Surrogate-model predictions

C on O's site next to interstitial vanadium (V, which isn't a vacancy) in monoclinic HfO2 in P21/c was studied in ML-estimated DFT-HSE06 (remark: shallow levels aren't counted), where its transition level above valence band (+1/0) equals 3.38 eV.

A N vacancy adjacent to Mg substituting for Ga in wurtzite GaN in P6_3mc was studied in estimated DFT-HSE06, where its binding energy (positive if they attract) (Mg_Ga(-1) + v_N(+3) → Mg_Ga–v_N(+2)) equals 1.63 eV.

Within estimated DFT-HSE06, a K interstitial adjacent to Al substituting for Si in beta-N4Si3 is found to have a binding energy (positive if they attract) (Fermi level at mid-gap) of 0.76 eV.

Within surrogate DFT-HSE06, Se substituting for N adjacent to As substituting for N in wurtzite AlN in P6_3mc (remark: shallow levels aren't counted) is found to have a transition level above valence band (+2/+1) of 1.07 eV.

Within estimated DFT-HSE06, a N interstitial adjacent to substitutional Pt in diamond cubic Si (remark: shallow levels aren't counted) is found to have a transition level above valence band (0/-1) of 0.69 eV.

Within ML-DFT-HSE06, Sn substituting for Si adjacent to Ca substituting for Si in alpha-quartz O2Si in P3_221 (remark: shallow levels aren't counted) is found to have a transition level above valence band (-1/-2) of 3.35 eV.

Within ML-DFT-r2SCAN, interstitial Mo diffusion in corundum Al2O3 in R-3c (q=+6) is found to have a migration barrier of 4.81 eV.

Within surrogate DFT-HSE06, Se on O's site next to Si on Zr's site in monoclinic ZrO2 in P21/c is found to have a binding energy (positive if they attract) (Se_O(+4) + Si_Zr(0) → Se_O–Si_Zr(+4)) of 2.13 eV.

Sb substituting for C adjacent to As substituting for Si in zinc-blende CSi was studied in ML-predicted DFT-HSE06, where its binding energy (positive if they attract) (As_Si(+1) + Sb_C(+1) + 2 e⁻ → As_Si–Sb_C(0)) equals -0.37 eV.

In on Ga's site next to Se on O's site in β-Ga2O3 in C2/m was studied in estimated DFT-HSE06, where its binding energy (positive if they attract) (between neutral defects) equals -0.1 eV.

Within surrogate DFT-HSE06, a vacancy of Ge next to interstitial Cl in diamond-cubic Ge in Fd-3m is found to have a binding energy (positive if they attract) (v_Ge(-2) + Cl_i(+1) → v_Ge–Cl_i(-1)) of 2.2 eV.

C on N's site next to Sb on B's site in BN in F-43m was studied in ML-estimated DFT-HSE06, where its binding energy (positive if they attract) (C_N(-1) + Sb_B(0) → C_N–Sb_B(-1)) equals 0.77 eV.